Estimated by a model fitted to DFT

Within ML-predicted r2SCAN+rVV10, R-3m MoB2(10-14) on P63mc MgTe(10-10) (remark: this method failed a lab check: work of separation) is found to have an interface separation energy of 1.26 J m⁻².

Within ML-predicted r2SCAN+rVV10, Fm-3m Co(111) on Im-3m W(100) is found to have an interface separation energy of 5.03 J m⁻².

Pbam Y4C5(100) on Pm-3m TiIr3(100) was studied in ML-predicted r2SCAN+rVV10, where its interface separation energy equals 2.94 J m⁻².

a film of V2B3(010) (Cmcm) on V3Ge(100) (Pm-3n) was studied in ML-predicted r2SCAN+rVV10, where its interface separation energy equals 4.96 J m⁻².

Zr(0001)/N-terminated ε-TaN-type TaN(11−21) was studied in ML-predicted r2SCAN+rVV10 (remark: this method has passed no lab check, and failed one on pairs that react), where its work of interfacial separation per unit area equals 4.46 J m⁻².

Within ML-predicted r2SCAN+rVV10, a film of Rh2P(110) (Fm-3m) on CaF2(110) (Fm-3m) (remark: this method failed a lab check: work of separation) is found to have an interface separation energy of 0.79 J m⁻².

Within ML-predicted r2SCAN+rVV10, Pnnm PtGe2(101) on Im-3m Ta(110) is found to have an interface separation energy of 3.8 J m⁻².

Within ML-predicted r2SCAN+rVV10, a film of W(110) (Im-3m) on YNbO4(010) (C2/c) (remark: this method failed a lab check: work of separation) is found to have an interface separation energy of 1.43 J m⁻².

a film of ScSi(001) (Cmcm) on Bi2SiO5(100) (Cmc2_1) was studied in ML-predicted r2SCAN+rVV10 (remark: this method failed a lab check: work of separation), where its interface separation energy equals 2.64 J m⁻².

a film of La(100) (Fm-3m) on BaZrO3(100) (Pm-3m) was studied in ML-predicted r2SCAN+rVV10 (remark: this method failed a lab check: work of separation), where its interface separation energy equals 1.96 J m⁻².

Within ML-predicted r2SCAN+rVV10, P6/mmm ZrB2(10-11) on P-6m2 NbN(10-10) is found to have an interface separation energy of 3.15 J m⁻².

Within ML-predicted r2SCAN+rVV10, a film of NbAu2(11-20) (P6/mmm) on HfGe2(010) (Cmcm) is found to have an interface separation energy of 3.25 J m⁻².

Within ML-predicted r2SCAN+rVV10, a film of ThRh3(100) (Pm-3m) on SrTe(100) (Fm-3m) (remark: this method failed a lab check: work of separation) is found to have an interface separation energy of 1.75 J m⁻².

Fm-3m Ir(110) on P42/nmc ZrO2(001) was studied in ML-predicted r2SCAN+rVV10 (remark: this method failed a lab check: work of separation), where its interface separation energy equals 1.84 J m⁻².

a film of Ti3Al(10-10) (P6_3/mmc) on Si2CN4(100) (Aea2) was studied in ML-predicted r2SCAN+rVV10 (remark: this method failed a lab check: work of separation), where its interface separation energy equals 2.86 J m⁻².

Within ML-predicted r2SCAN+rVV10, Pm-3m TbHg(100) on Fm-3m Ac(100) is found to have an interface separation energy of 2 J m⁻².